Output of a DFT surrogate (not first-principles results)

At the ML-r2SCAN with hybrid band edges level, the a-Sc0.9La0.1O1.09N0.27/GaN interface (remark: a learned potential made the glass; this method failed a lab check) shows a ΔEc (Sc0.9La0.1O1.09N0.27 relative to GaN) of 1.32 eV.

At the ML-r2SCAN with hybrid band edges level, amorphous Al0.5Si0.5N1.17 on monolayer WS2 (remark: a learned potential made the glass; this method failed a lab check) shows a ΔEc (Al0.5Si0.5N1.17 relative to WS2) of 1.31 eV.

According to ML-r2SCAN with hybrid band edges, amorphous Mg0.8Al0.2O1.1 on InP (remark: a learned potential made the glass; this method failed a lab check) has a ΔEc (Mg0.8Al0.2O1.1 relative to InP) of 2.24 eV.

At the ML-r2SCAN with hybrid band edges level, the a-Nb0.9Zr0.1O2.45/1L-MoS2 interface (remark: a learned potential made the glass; this method failed a lab check) shows a ΔEc (Nb0.9Zr0.1O2.45 relative to MoS2) of 0.45 eV.

At the ML-r2SCAN with hybrid band edges level, the a-Zr0.7Zn0.3O1.7/Si interface (remark: a learned potential made the glass; this method failed a lab check) shows a ΔEc (Zr0.7Zn0.3O1.7 relative to Si) of 1.13 eV.

According to ML-r2SCAN with hybrid band edges, the a-In2Zn2O5/4H-SiC interface (remark: a learned potential made the glass; this method failed a lab check) has a ΔEc (In2Zn2O5 relative to 4H-SiC) of -1.85 eV.

According to ML-r2SCAN with hybrid band edges, amorphous Ga0.7Nb0.3O1.35 on monolayer MoS2 (remark: a learned potential made the glass; this method failed a lab check) has a ΔEc (Ga0.7Nb0.3O1.35 relative to MoS2) of 0.92 eV.

At the ML-r2SCAN with hybrid band edges level, the a-Sc0.7Al0.3O1.5/1L-WSe2 interface (remark: a learned potential made the glass; this method failed a lab check) shows a ΔEc (Sc0.7Al0.3O1.5 relative to WSe2) of 1.97 eV.

At the ML-r2SCAN with hybrid band edges, after melting in r2SCAN level, amorphous Sn0.6Al0.4O1.8 on InP (remark: this method failed a lab check) shows a ΔEc (Sn0.6Al0.4O1.8 relative to InP) of 0.12 eV.

According to ML-r2SCAN with hybrid band edges, amorphous Si0.8Tm0.2O1.38N0.35 on GaN (remark: a learned potential made the glass; this method failed a lab check; 4f levels left out) has a ΔEc (Si0.8Tm0.2O1.38N0.35 relative to GaN) of 3.13 eV.

At the ML-r2SCAN with hybrid band edges level, the a-Lu0.9Zn0.1O1.45/4H-SiC interface (remark: a learned potential made the glass; this method failed a lab check) shows a ΔEc (Lu0.9Zn0.1O1.45 relative to 4H-SiC) of -0.20 eV.

According to ML-r2SCAN with hybrid band edges, the a-La0.6P0.4O1.9/1L-MoS2 interface (remark: a learned potential made the glass; this method failed a lab check) has a ΔEc (La0.6P0.4O1.9 relative to MoS2) of 3.76 eV.

According to ML-r2SCAN with hybrid band edges, the a-La0.5Si0.5O1.07N0.46/GaN interface (remark: a learned potential made the glass; this method failed a lab check) has a ΔEc (La0.5Si0.5O1.07N0.46 relative to GaN) of 2.01 eV.

At the ML-r2SCAN with hybrid band edges level, the a-Y0.7Zr0.3O1.41N0.16/InSb interface (remark: a learned potential made the glass; this method failed a lab check) shows a ΔEc (Y0.7Zr0.3O1.41N0.16 relative to InSb) of 2.85 eV.

According to ML-r2SCAN with hybrid band edges, the a-Be0.8Ti0.2O1.2/GaN interface (remark: a learned potential made the glass; this method failed a lab check) has a ΔEc (Be0.8Ti0.2O1.2 relative to GaN) of 1.57 eV.

According to ML-r2SCAN with hybrid band edges, amorphous Ga2Ti2O7 on monolayer MoSe2 (remark: a learned potential made the glass; this method failed a lab check) has a ΔEc (Ga2Ti2O7 relative to MoSe2) of 0.53 eV.